According to ML-r²SCAN, a dilute Sr dopant in body-centered cubic vanadium metal has a solution energy referenced to the solute's elemental chemical potential of 4.61 eV.
At the ML-r²SCAN level, O in Ru at 600 K shows a segregation free energy at grain boundaries (ΔF_seg) of -1.46 eV.
At the ML-r2SCAN+rVV10 level, amorphous Al51Nb30Hf19 oxide (remark: a learned potential made the glass) shows a Young modulus of 127 GPa.
According to ML-r2SCAN+U, Ni3(BSe3)2 (011) (Pnnm, orthorhombic) has a surface energy of 0.36 J/m².
At the ML-r2SCAN with HSE06's shift level, amorphous Ge33Sb13Se54 (remark: a learned potential made the glass; this method failed a lab check) shows an estimated optical band gap E_g from the Tauc plot of 1.05 eV.
At the ML-HSE level, Cs4RbCuSb2 (R-3m) shows an electronic contribution to the dielectric constant of 6.03.
According to ML-r2SCAN+rVV10, WMoSe2S2 (Pmc21, orthorhombic) (T = 300 K) has an isotope-pure lattice thermal conductivity (LTC) of 50 W/mK.
According to ML-HSE, UAsTe (Cm) has an estimated band gap E_g of 0.00 eV.
According to ML-r2SCAN+U and HSE06, Sr7Mn4SiNi2O17 (Pc, monoclinic) has an electronic contribution to the dielectric constant of 4.20.
According to ML-r2SCAN, from the Fermi surface, Mg3Sc18Fe6Ag4Sn3 (R-3m) has a ⟨ħω_p⟩ of 1.64 eV.
At the ML-HSE06+SOC level, InP0.9375Sb0.0625/AlAs0.5625Sb0.4375 on InP(001) (remark: this method failed a lab check) shows an electron barrier from InP0.9375Sb0.0625 into AlAs0.5625Sb0.4375 of 0.63 eV.
At the ML-r2SCAN+rVV10 level, KNaAgSb (P21/m) shows a ΔH_f of -0.44 eV per atom.
According to ML-r2SCAN+rVV10 with HSE06 band edges, Pt on Zn's site in HgZn3Te4 (Pmn21) (remark: further charges may be stable) has a transition level ε(0/−) measured from the VBM of 0.79 eV.
At the ML-HSE06+SOC level, AlAs0.6875Sb0.3125/MgS0.8125Se0.125Te0.0625 on GaAs(001) (remark: this method failed a lab check) shows an electron barrier from AlAs0.6875Sb0.3125 into MgS0.8125Se0.125Te0.0625 of 0.18 eV.
At the ML model of a dielectric-dependent hybrid+SOC level, β-Al1.25Ga0.75O3/β-Al1.5In0.25Ga0.25O3 on β-Al0.75In0.25GaO3(−201) (remark: this method failed a lab check) shows an electron barrier from β-Al1.25Ga0.75O3 into β-Al1.5In0.25Ga0.25O3 of 0.00 eV.
At the ML-HSE level, Ca2HfSnN4 (P2/m, monoclinic) shows an electronic contribution to the dielectric constant of 6.63.